These calculated values have been blurred a little, so none is exact

crystal, space group, case, functional, result
Ir, -, aluminum–vacancy pair moving on the iridium sublattice, approximate DFT (r2SCAN), barrier to long-range migration in three dimensions 2.42 eV
diamond-cubic C, -, "vanadium diffusing interstitially, charge state +1", approximate hybrid DFT (HSE06), barrier to long-range migration in three dimensions 3.31 eV
CdTe, -, "silver diffusing interstitially, charge state +1", approximate DFT (r2SCAN), barrier to long-range migration in three dimensions 0.06 eV
Si2N2O, Cmc21, "B migration by the interstitial mechanism, orthorhombic, charge -1", approximate DFT (r2SCAN), ΔEm for migration in the (0 0 1) plane 3.46 eV
Au, -, niobium–vacancy pair moving on the gold sublattice, approximate DFT (r2SCAN), barrier to long-range migration in three dimensions 2.09 eV
Mo, -, tantalum–vacancy pair moving on the molybdenum sublattice, approximate DFT (r2SCAN), barrier to long-range migration in three dimensions 1.47 eV
zircon-type ZrSiO₄, -, "chlorine diffusing interstitially, charge state +1", approximate DFT (r2SCAN), migration energy barrier along the [0 0 1] direction 0.73 eV
tetragonal SrTiO₃, -, "silver diffusing interstitially, charge state +2, unpaired electrons: 1", approximate DFT (r2SCAN), barrier to long-range migration in three dimensions 2.13 eV
Ag, Fm-3m, "Mn migration by the vacancy mechanism, fcc, on Ag's site, paired with a vacancy of Ag", approximate DFT (r2SCAN), barrier to long-range migration in three dimensions 0.43 eV
Al, Fm-3m, "Mg migration by the vacancy mechanism, fcc, on Al's site, paired with a vacancy of Al", approximate DFT (r2SCAN), barrier to long-range migration in three dimensions 1.26 eV
GaAs, -, "phosphorus diffusing interstitially, charge state +1", approximate DFT (r2SCAN), barrier to long-range migration in three dimensions 0.43 eV
Ga2O3, C2/m, "P migration by the interstitial mechanism, β-phase, charge +3", approximate hybrid DFT (HSE06), migration energy barrier along the [0 1 0] direction 2 eV